None of the values below was calculated or measured; each is a machine-learned estimate of what the named method would yield. Some random noise has been added.

For the Sn-on-Si substitution at the boundary between Si(110) and a film of VSi2 (CrSi2 type) (remark: an idealized interface), the bulk-to-interface segregation energy at the ML-r2SCAN level of theory is -0.18 eV.
Modelling Au3Zn on Si(111) with the Ti_i defect at the interface (remark: an idealized interface) with ML-r2SCAN, one finds that the interface segregation energy is about -1.12 eV.
Here the energy of segregation (dopant at the optimal interface site minus dopant in the semiconductor) for interstitial C placed at the amorphous Al0.8Y0.2O1.5-on-Ge(001) interface (remark: an idealized interface; a learned potential made the glass) is given by ML-r2SCAN as -1.21 eV.
ML-r2SCAN puts the segregation energy for a single Zn interstitial at the boundary between SiGe(110) and a film of La (remark: an idealized interface) at -2.0 eV.
We report the ML-r2SCAN segregation energy (negative when the best interface site is more stable than a site inside the semiconductor) for one vanadium atom in an interstitial position placed at the ZrSi-on-Ge(001) interface (remark: an idealized interface) as -2.6 eV.
For the W interstitial at the interface of SiGe(110) with an overlayer of SrSi (relaxed from COD 1538529) (remark: an idealized interface), the interface segregation energy expected from ML-r2SCAN is -1.15 eV.
Note on the Hf interstitial at an interface site in the RhSi (FeSi type)/Ge(001) stack (remark: an idealized interface): segregation energy (energy change on moving the dopant from inside the semiconductor to its most stable interface site) with ML-r2SCAN is about -3.1 eV.
For Pd at an interstitial site at the boundary between Ge(001) and a film of Hf (remark: an idealized interface), we find the ML-r2SCAN interface segregation energy (lowest-energy interface site minus semiconductor bulk site) to be about -2.5 eV.
Next is the Mo interstitial placed at the W (bcc)-on-Si(110) interface (remark: an idealized interface), where ML-r2SCAN puts the bulk-to-interface segregation energy at -1.35 eV.
The predicted segregation energy (best interface site versus semiconductor bulk, negative values favour pile-up) for Ru at an interstitial site at the interface that Ge(001) forms with Ga (α-gallium) (remark: an idealized interface), using ML-r2SCAN, is about -3.82 eV.
In the case of the Co_i defect at the interface of amorphous Zr0.6Tm0.4O1.54N0.17 on Si(001) (remark: an idealized interface; a learned potential made the glass), the segregation energy (negative when the best interface site is more stable than a site inside the semiconductor) from ML-r2SCAN is -2.5 eV.
The interface segregation energy (referenced to the dopant inside the semiconductor, negative if the best interface site attracts it) that ML-r2SCAN assigns to one N atom in place of a host Si atom at the boundary between Si(110) and a film of MoN (remark: an idealized interface) is about -1.9 eV.
The ML-r2SCAN data give the best-site segregation energy for interstitial Ru at the buried interface of amorphous Dy0.9Si0.1O1.55-covered SiGe(001) (remark: an idealized interface; a learned potential made the glass) as -0.7 eV.
Our ML-r2SCAN estimate of the dopant segregation energy (positive if the dopant prefers the semiconductor interior to every interface site) for interstitial N in the interfacial region of WGe2 (MoSi2 type)/Si(110) (remark: an idealized interface) is -1.7 eV.
Modelling a single Ta interstitial at the interface between LaSi2 and SiGe(110) (remark: an idealized interface) with ML-r2SCAN, one finds that the segregation energy (minimum dopant energy over interface sites minus its energy within the semiconductor) is about -2.18 eV.
System: the P-on-Si substitution in the interfacial region of W/Si(110) (remark: an idealized interface); functional: ML-r2SCAN; segregation energy per dopant atom: -1.18 eV.
The ML-r2SCAN prediction for the segregation energy of Bi on the Si sublattice where WGe2 (MoSi2 type) meets Si(111) (remark: an idealized interface) is -1.01 eV.
For YNi on Ge(110) with N at an interstitial site at the interface (remark: an idealized interface), the dopant segregation energy at the ML-r2SCAN level of theory is -3.1 eV.
